compound  symmetry  system  method  remark  result
ordered Ga0.25Al0.75P  #215  phosphorus interstitial (P_{i}), in the growth that favours it most  ML-r2SCAN+rVV10 with HSE06 band edges  further charges may be stable  ΔHf (EF = E_VBM + Eg/2) 3.5 eV
Al2Ba3N4  #15  nitrogen vacancy (VN), in the growth that favours it most  ML-r2SCAN with HSE06 band edges  further charges may be stable  ΔHf (EF = E_VBM + Eg/2) 0.9 eV
copper vanadium oxide CuVO3  R-3  Dy incorporated on the Cu sublattice, under the most favorable growth conditions for the defect  ML-r2SCAN with HSE06 band edges  further charges may be stable  ΔHf (EF = E_VBM + Eg/2) 1.6 eV
InScTe3  #36  scandium-site cobalt (CoSc), in the growth that favours it most  ML-r2SCAN+rVV10 with HSE06 band edges  further charges may be stable  ΔHf (EF = E_VBM + Eg/2) 0.9 eV
ZnNaP  #129  zinc-site lithium (LiZn), in the growth that favours it most  ML-r2SCAN with HSE06 band edges  further charges may be stable  ΔHf (EF = E_VBM + Eg/2) -0.5 eV
MgBa2O3  #70  interstitial fluorine (F_{i})  an ML model of the study of a defect (r2SCAN, against HSE06's band edges, with one trapped carrier's self-interaction removed)  further charges may be stable  formation energy of the defect with the Fermi level at mid-gap, under growth conditions that favour it 0.6 eV
AlSnTaO6  P21212  Al vacancy, in the growth that favours it most  ML-r2SCAN with HSE06 band edges  further charges may be stable  ΔHf (EF = E_VBM + Eg/2) 3.4 eV
InLiPo3O8  #156  indium-on-polonium antisite (InPo), in the growth that favours it most  ML-r2SCAN with HSE06 band edges  further charges may be stable  ΔHf (EF = E_VBM + Eg/2) 0.7 eV